{"compound": "monolayer ZrS3 contacted by Pd(100)", "method": "ML-r2SCAN+rVV10", "work of separation without relaxation [J m-2]": 2.33}
{"compound": "monolayer ZrSe2 contacted by Au(110)", "method": "ML-r2SCAN+rVV10", "work of separation without relaxation [J m-2]": 0.82}
{"compound": "monolayer ZrS3 on Ru(0001)", "method": "ML-r2SCAN+rVV10", "work of separation without relaxation [J m-2]": 2.99}
{"compound": "monolayer WSi2N4 contacted by IrO2(110)", "method": "ML-r2SCAN+rVV10", "work of separation without relaxation [J m-2]": 0.55}
{"compound": "monolayer MoSSe (S side down) contacted by Hf(0001)", "method": "ML-r2SCAN+rVV10", "work of separation without relaxation [J m-2]": 3.27}
{"compound": "monolayer SnSe contacted by AuAl2(111)", "method": "ML-r2SCAN+rVV10", "work of separation without relaxation [J m-2]": 1.16}
{"compound": "monolayer α-In2Se3 (octahedral In down) contacted by Sb(0001)", "method": "ML-r2SCAN+rVV10", "work of separation without relaxation [J m-2]": 0.29}
{"compound": "monolayer PdSe2 contacted by Pb(111)", "method": "ML-r2SCAN+rVV10", "work of separation without relaxation [J m-2]": 0.48}